Machine-learning estimates, not calculations

IrGe4(0001)/Sc3InN(111) interface
functional: estimated r2SCAN+rVV10
W_sep: 3.36 J/m2

Hf2Si(211)/ZrNi3(10-11) interface
functional: estimated r2SCAN+rVV10
W_sep: 4.55 J/m2

P63/mcm Ti5Si3(10-10) on P63/mmc Ti3SiC2(0001)
functional: estimated r2SCAN+rVV10
W_sep: 4.35 J/m2

BaI2(001)/TiO2(101) (P4_2/mnm) interface
functional: estimated r2SCAN+rVV10
W_sep: 0.6 J/m2

PbTi3O7(100)/CuGaS2(110) interface
functional: estimated r2SCAN+rVV10
W_sep: 0.64 J/m2

Fm-3m Pb(111) on F-43m TiPtGe(100)
functional: estimated r2SCAN+rVV10
remark: this method failed a lab check: work of separation
W_sep: 1.73 J/m2

Ca(111) bonded to YAlO3(001) (orthorhombic perovskite type)
functional: estimated r2SCAN+rVV10
remark: this method failed a lab check: a work of adhesion's change between two substrates
W_sep: 1.15 J/m2

CdTe(111)B/rhombohedral Al2O3(0001) interface
functional: estimated r2SCAN+rVV10
W_sep: 0.74 J/m2

Al(100)/LaPb3(100) interface
functional: estimated r2SCAN+rVV10
W_sep: 1.54 J/m2

Fe(110)/ZrCoBi(110) interface
functional: estimated r2SCAN+rVV10
remark: this method failed a lab check: work of separation
W_sep: 3.15 J/m2

LaH2(111)/Nd2O2S(0001) interface
functional: estimated r2SCAN+rVV10
remark: this method failed a lab check: work of separation
W_sep: 1.57 J/m2

P-3m1 MgCl2(0001) on I-42d CuAlTe2(001)
functional: estimated r2SCAN+rVV10
W_sep: 0.11 J/m2

P-3m1 Ni2In3(0001) on R-3m RbTmO2(10-14)
functional: estimated r2SCAN+rVV10
remark: this method failed a lab check: work of separation
W_sep: 0.84 J/m2

Fm-3m HoTe(100) on Pnma PbBr2(100)
functional: estimated r2SCAN+rVV10
remark: this method failed a lab check: work of separation
W_sep: 0.65 J/m2

F-43m ZnSe(110) on R3m InSe(0001)
functional: estimated r2SCAN+rVV10
W_sep: 0.18 J/m2

Ti3InN(100)/NbIr3(100) interface
functional: estimated r2SCAN+rVV10
W_sep: 5.24 J/m2

MnSb(10-10)/HfRu(100) interface
functional: estimated r2SCAN+rVV10
W_sep: 2.95 J/m2

CuZn(110) bonded to V-terminated SrVO3(001) (cubic perovskite type)
functional: estimated r2SCAN+rVV10
remark: this method has passed no lab check, and failed one on pairs that react
W_sep: 1.12 J/m2

cubic GaN(100)/Cu3VS4(110) interface
functional: estimated r2SCAN+rVV10
W_sep: 1.38 J/m2

P-31m Ta2N(0001) on C2/c CaAl4O7(100)
functional: estimated r2SCAN+rVV10
remark: this method failed a lab check: work of separation
W_sep: 2.19 J/m2

Cu(001) bonded to ZrSi2(001) (C49 type)
functional: estimated r2SCAN+rVV10
remark: this method has passed no lab check, and failed one on pairs that react
W_sep: 2.98 J/m2

TaB2(10-11)/GeSb2Te4(0001) interface
functional: estimated r2SCAN+rVV10
remark: this method failed a lab check: work of separation
W_sep: 0.75 J/m2

Fm-3m Co2MnSi(110) on Fm-3m Ca(110)
functional: estimated r2SCAN+rVV10
W_sep: 2.27 J/m2

ZrB2(10-11)/cubic La2O3(110) interface
functional: estimated r2SCAN+rVV10
remark: this method failed a lab check: work of separation
W_sep: 1.3 J/m2

Fe(110)/FeAl3Si2(001) interface
functional: estimated r2SCAN+rVV10
W_sep: 3.72 J/m2

R-3m RbTbSe2(10-14) on R3m RbIO3(11-20)
functional: estimated r2SCAN+rVV10
W_sep: 0.48 J/m2

P42/ncm AuBr(001) on Fm-3m BaO(100)
functional: estimated r2SCAN+rVV10
W_sep: 0.26 J/m2

Pt3Si(10-1)/bixbyite-type Pr2O3(110) interface
functional: estimated r2SCAN+rVV10
remark: this method failed a lab check: work of separation
W_sep: 1.97 J/m2

As(0001)/PbCl2(001) interface
functional: estimated r2SCAN+rVV10
remark: this method failed a lab check: work of separation
W_sep: 0.26 J/m2

YF3(111)/InSb(110) interface
functional: estimated r2SCAN+rVV10
W_sep: 0.48 J/m2

PtTe(0001)/LaBi(100) interface
functional: estimated r2SCAN+rVV10
W_sep: 0.77 J/m2

Ti3Al(0001)/Na2Te(110) interface
functional: estimated r2SCAN+rVV10
remark: this method failed a lab check: work of separation
W_sep: 1.14 J/m2